Crystal	Space group	Theory	Estimated band-gap energy [eV]
BaIn$_2$Te$_3$	P$\bar{3}$m1, #164	ML-r²SCAN+rVV10	0.0